Estimates, from a fitted model

Columns: ML-estimated Debye temperature Θ_D [K]; ML-estimated bulk modulus B [GPa]; ML-estimated thermal conductivity k [W/m·K]; ML-estimated volume per atom [Å^3]; ML-estimated formation enthalpy [eV/atom]
Zn0.97Mn0.03Te | 220 49.8 7.9 28.2 -0.59
AlCO2 [P63/mmc] | 764 129 18.0 9.84 -2.14
Fe2S3Sr | 269 45.7 2.05 20.5 -1.17
CeIn3Pd2Pt2 | 209 117 24.0 19.61 -0.72
Bi3Ru4O12(PO3) | 343 121 2.20 12.39 -1.43
BaFe2Te2O | 198 38.4 1.52 25.2 -1.18
HoSbO [P4/nmm, tetragonal] | 236 77 15.8 20.2 -2.42
TaMg2B2 | 501 125 49.6 13.12 -0.39
TiMg2Ga | 420 68 32.4 18.54 -0.24
YbSi2Zn2 | 326 80 21.6 17.92 -0.39
Sm0.5Zr1.5Sb | 252 91 10.1 23.8 -0.91
Er2Co12P7 | 463 186 3.37 12.11 -0.79
TaP1.7Se0.3 | 421 163 7.7 16.38 -0.76
Mn4SiAl3 | 531 119 13.3 13.15 -0.31
LaAl2Ir3 | 350 178 19.3 17.14 -0.86
Lu2Se3 | 216 55 3.08 27.0 -2.02
Ta2Co21NiIr3 | 388 213 19.4 11.99 -0.09
Sb4Pb4O11 | 213 31.6 1.81 17.64 -1.39
LaEuO3 | 359 127 3.48 15.61 -3.62
Nb0.52Zr0.48 | 191 122 17.5 20.5 -0.05
Ca0.1Ba0.9Cr2As2 | 265 58 8.0 21.3 -0.65
RuNi3C | 404 230 17.7 10.47 0.06
Ge3AuPt2 | 245 151 13.5 16.96 -0.33
Mg2Si0.9Ge0.1 [Fd-3m] | 564 55 4.70 21.4 -0.24
SrZnGe | 294 52 2.79 24.7 -0.53
Dy4PtIr | 187 83 1.96 24.3 -0.82
CaRh2Ge2 | 332 105 36.3 17.76 -0.81
WAs | 368 197 10.8 16.09 -0.11
CuGeHo [P63mc] | 348 95 6.3 18.51 -0.68
Tb0.7Y0.3Mn2.06Al7.71Zn12.23 | 395 94 17.8 15.70 -0.23
CeN2Si | 486 148 5.9 13.55 -1.64
Mo0.5S0.5O2 | 300 26.9 3.18 14.37 -1.56